All results below come from a machine-learned surrogate that estimates what the named method would give; none is a calculation or measurement. Some random noise has been added.

At the ML-predicted r2SCAN+rVV10 level, the relaxed interfacial work of separation for the Au(111)-on-W2C(111) (ζ-Fe2N structure) interface carrying a sheet density of 1.0e15 F atoms per cm² (remark: this method has passed no lab check, and failed one on pairs that react) is 0.4 J/m2.
System: BaO-ended BaTiO3(001) (cubic perovskite structure) covered first with S at a coverage of 2/3 ML and then with Ta(110) (remark: this method failed a lab check: a work of adhesion's change between two substrates); functional: ML-predicted r2SCAN+rVV10; interfacial work of separation: about 0.9 J/m².
Using ML-predicted r2SCAN+rVV10, we find that the relaxed interfacial work of separation for Ir(111) in contact with tetragonal zirconia-type HfO2(101) across an interface containing N at a coverage of 0.43 ML (remark: this method failed a lab check: a work of adhesion's change between two substrates) is 1.0 J/m².
For the Cr(110)/Ta2O5(111) (B-type pentoxide structure) interface with C at 1/2 monolayer coverage (remark: this method failed a lab check: a work of adhesion's change between two substrates), we find the ML-predicted r2SCAN+rVV10 relaxed work of adhesion to be 0.26 J/m².
For a system consisting of a film of Au(111) on ZrO2(001) (baddeleyite structure) with 10.6 S atoms per square nanometre at the interface (remark: not checked against measurements), the ML-predicted r2SCAN relaxed separation work (lower of the values for leaving the impurity on the film or on the substrate) is 0.01 J/m².
Our ML-predicted r2SCAN estimate of the relaxed adhesion energy (work per area to split the interface, minimized over which surface keeps the impurity) for Rh(111) in contact with Ti-ended Ti3SiC2(0001) (312 MAX structure) across an interface containing H at a dose of 1.2e15 cm^-2 (remark: not checked against measurements) is 2.5 J/m².
The ML-predicted r2SCAN relaxed interfacial work of separation for NiAl(110) on orthorhombic perovskite-type LaScO3(100) with S at 0.19 monolayer coverage trapped beneath the film (remark: not checked against measurements) is about 1.1 J/m2.
Next is Ag(001) deposited over 2.8e14 atoms/cm² of B on HfC(001) (rock salt structure) (remark: not checked against measurements), where ML-predicted r2SCAN puts the separation energy per unit area (after relaxation, impurity kept on the side that minimizes the energy) at 1.8 J/m².
For Cu(001) bonded to SiC(11-20) (4H structure) with F at an areal density of 7.5 nm^-2 in between (remark: this method failed its lab check), the ML-predicted r2SCAN+rVV10 relaxed separation energy per unit area is 1.4 J/m2.
With ML-predicted r2SCAN, the relaxed separation energy per unit area for a film of Ni(111) on RuO2(110) (rutile structure) with 10.2 atoms/nm² of C at the interface (remark: not checked against measurements) is 1.6 J/m2.
ML-predicted r2SCAN+rVV10 predicts the relaxed separation work for the Cu(111)/corundum-type In2O3(01-12) interface after the addition of O at 5.5 atoms per nm² (remark: this method failed a lab check: a work of adhesion's change between two substrates) to be 1.5 J/m2.
[ML-predicted r2SCAN] The relaxed work of separation (cost per unit area of detaching the film, with the impurity on the more favourable face) for the Mo(110)/Ti-ended tetragonal perovskite-type PbTiO3(100) junction incorporating C at a dose of 4.6e14 cm^-2 (remark: not checked against measurements) is 0.74 J/m².
Density functional theory with ML-predicted r2SCAN+rVV10 puts the work of separation (relaxed, with the impurity staying on whichever surface gives the lower energy) for Bi(0001) on CuAl2-type Ta2Si(101) with 4.9e14 atoms/cm² of P trapped beneath the film (remark: this method has passed no lab check, and failed one on pairs that react) at 0.7 J/m².
